Machine-learning estimates, not calculations

Formula & Method & Remark & Work of separation [J m⁻²] \\
\hline
lanthanum oxybromide (001) (matlockite structure)–ruthenium aluminide (110) interface & ML-predicted r²SCAN+rVV10 & this method failed a lab check: a work of adhesion's change between two substrates & 0.48 \\
Im-3m Ta(111) on P63/mmc Tm(0001) & ML-predicted r²SCAN+rVV10 & - & 3.43 \\